Compound & Space group & System & Theory & Remark & Result \\
\hline
Th7Ge2Si11 & Pm & (001) surface & ML-DFT (PBEsol) & - & E_surf 1.10 J m-2 \\
alpha-BaCu₂Se₂ & - & hydrogen interstitial defect & ML-r²SCAN with HSE06 band edges & further charges may be stable & (0/1-) defect level above the top of the valence band 0.76 eV \\
Al₃Ge₂Bi₂Pd₁₅Se₁₁ & C2/m & - & ML-r2SCAN meta-GGA & - & room-temperature resistivity 92 uOhm cm \\
amorphous Si₇₆N₁₄O₆H₄ (2.172 g/cm3) & - & - & ML-r2SCAN meta-GGA & a learned potential made the glass & ε_s 13.5 \\
NaIn₂AsTe₂ & P4̄m2 & temperature: 300 & ML-r²SCAN+rVV10 & - & κ_L (avg., isotopically pure, 300 K, r2SCAN-BTE) 2.85 W/(m·K) \\
Ca₂MnCrO₆ & P1̄ & (101) facet & ML-r²SCAN+U+rVV10 & - & E_surf 1.46 J m-2 \\
Al₀.₂₅Ga₀.₇₅N–In₀.₁₂₅Al₀.₈₇₅N heterointerface, (0001) orientation, at the in-plane lattice constant of Al₀.₁₈₇₅Ga₀.₈₁₂₅N & - & - & ML-HSE06 + SOC & this method failed a lab check & conduction band offset (In₀.₁₂₅Al₀.₈₇₅N relative to Al₀.₂₅Ga₀.₇₅N) 0.34 eV \\
amorphous 19La₂O₃-36.7SrO-17Ta₂O₅-27.2ZrO₂ (mol%) & - & - & ML-r²SCAN+rVV10 & a learned potential made the glass & Young's modulus 82 GPa \\